Machine-learning estimates, not calculations

| formula | symmetry | system | method | result |
|---|---|---|---|---|
| 4H-SiC | - | Al on Si's site next to interstitial K | surrogate HSE06 | energy gain upon Al_Si(-1) + K_i(+1) → Al_Si–K_i(0) 0.66 eV |
| o-HfO2 | Pca21 | C_O-Fe_i pair | estimated HSE06 | E_B (neutral) 2.47 eV |